Estimates for ideal, clean interfaces

## Pm-3m Ni3Si(100) on P42/mnm MgF2(100)
ML-estimated r²SCAN+rVV10 results
remark: this method failed a lab check: work of separation
separation work: 0.6 J/m^2